Estimated by a model fitted to DFT

Formula; Space group; System; Theory; Remark; Result
wurtzite AlN; P6₃mc; Re_Al–Ca_Al pair; ML-estimated HSE06 hybrid DFT; shallow levels aren't counted; (+2/+1) level relative to the valence band maximum 0.93 eV
o-HfO₂; Pca2₁; W_Hf–Sr_Hf pair; ML-estimated HSE06 hybrid DFT; shallow levels aren't counted; (0/−1) level relative to the valence band maximum 3.42 eV
zincblende AsGa; F4̄3m; Li_Ga–As_Ga pair; ML-predicted HSE06 hybrid DFT; shallow levels aren't counted; (0/−1) level relative to the valence band maximum 1.06 eV
diamond cubic Si; Fd3̄m; Cuᵢ–Au_Si pair; ML-estimated HSE06 hybrid DFT; shallow levels aren't counted; (+1/0) level relative to the valence band maximum 0.31 eV
rocksalt MgO; -; Mnᵢ–V_O pair; ML-estimated HSE06 hybrid DFT; shallow levels aren't counted; (+2/+1) level relative to the valence band maximum 3.3 eV
wurtzite GaN; P6₃mc; Sc_Ga–Ba_Ga pair; ML-predicted HSE06 hybrid DFT; shallow levels aren't counted; (+1/0) level relative to the valence band maximum 0.64 eV
4H-CSi; -; Zn_Si–Si_C pair; ML-predicted HSE06 hybrid DFT; shallow levels aren't counted; (+2/+1) level relative to the valence band maximum 0.55 eV
alpha-Al₂O₃; R3̄c; Hᵢ–Ag_Al pair; ML-HSE06 hybrid DFT; shallow levels aren't counted; (−1/−3) level relative to the valence band maximum 6.47 eV
zinc-blende InP; F-43m; Ba on In's site next to C on P's site; ML-estimated HSE06 hybrid DFT; shallow levels aren't counted; (−1/−2) level relative to the valence band maximum 0.9 eV
HfO₄Zr; Pc; Kᵢ–Hᵢ pair, ordered alloy; ML-HSE06 hybrid DFT; shallow levels aren't counted; (0/−1) level relative to the valence band maximum 5.47 eV
cubic O₃Y₂; -; Liᵢ–Si_Y pair; ML-HSE06 hybrid DFT; shallow levels aren't counted; (+2/0) level relative to the valence band maximum 4.38 eV
cubic diamond (C); -; Nᵢ–Cᵢ pair; ML-predicted HSE06 hybrid DFT; shallow levels aren't counted; (0/−1) level relative to the valence band maximum 3.65 eV
beta-Si3N4; P63/m; Ca on Si's site next to Si on N's site; ML-HSE06 hybrid DFT; shallow levels aren't counted; (+1/0) level relative to the valence band maximum 2.64 eV
anatase O₂Ti; -; Zn_Ti–Sr_Ti pair; surrogate HSE06 hybrid DFT; shallow levels aren't counted; (−2/−4) level relative to the valence band maximum 1.85 eV
monoclinic ZrO2; P21/c; Sn on Zr's site next to W on Zr's site; surrogate HSE06 hybrid DFT; shallow levels aren't counted; (0/−2) level relative to the valence band maximum 4.17 eV
hexagonal La₂O₃; -; Zr_La–Nb_La pair; ML-estimated HSE06 hybrid DFT; shallow levels aren't counted; (−2/−3) level relative to the valence band maximum 5.1 eV